Surrogate-model predictions

Crystal & Symmetry & System & Functional & Remark & Result \\
\hline
monoclinic HfO2 & P21/c & Fe on Hf's site next to interstitial O & ML-estimated HSE06 & shallow levels aren't counted & transition level above valence band (0/-1) 1.45 eV \\
zircon-type HfSiO4 & - & beryllium at a hafnium site next to selenium on the oxygen site & ML-HSE06 & shallow levels aren't counted & (+2/+1) level measured from the valence band maximum 1.72 eV \\
θ-Al2O3 & - & Be at an Al site next to Si at an Al site & surrogate HSE06 & shallow levels aren't counted & thermodynamic +1/0 level above the valence band 0.54 eV \\
wurtzite GaN & P63mc & In on Ga's site next to a vacancy of Ga & ML-HSE06 & shallow levels aren't counted & 0/-1 charge-state transition energy above the VBM 1.39 eV \\
β-Si3N4 & P63/m & complex of Sn on the Si site and interstitial Mn & ML-estimated HSE06 & shallow levels aren't counted & -2/-3 ionization level above the VBM 5.63 eV \\
fluorite CaF2 & - & substitutional C on the F sublattice paired with substitutional Mg on the Ca sublattice & ML-HSE06 & shallow levels aren't counted & (+5/+3) level measured from the valence band maximum 3.36 eV \\
C-type Y2O3 & - & one Ga atom in place of a host Y atom next to one C atom in place of a host O atom & estimated HSE06 & shallow levels aren't counted & transition level for +2/+1 relative to the VBM 3.38 eV \\
HfZrO4 & Pc & substitutional Cd on the Zr sublattice paired with an extra, interstitial Fe atom, an ordered alloy & estimated HSE06 & shallow levels aren't counted & position of the -2/-4 level above the VBM 5.41 eV \\
4H-SiC & P63mc & Mg_C-N_C pair & ML-estimated HSE06 & shallow levels aren't counted & transition level above valence band (0/-1) 1.55 eV \\
wurtzite ZnO & - & Mo-on-Zn substitution directly beside N occupying one O site & estimated HSE06 & shallow levels aren't counted & transition level above valence band (+2/+1) 1.3 eV \\
alpha-quartz silica & P3221, No. 154 & vanadium interstitial adjacent to a B-for-Si substitution & surrogate HSE06 & shallow levels aren't counted & transition level above valence band (0/-1) 6.94 eV \\
zinc-blende GaAs & - & nearest-neighbor pair of Sn substituting for Ga and an As_Ga substitution & ML-predicted HSE06 & shallow levels aren't counted & +3/+2 level, VBM-referenced 0.16 eV \\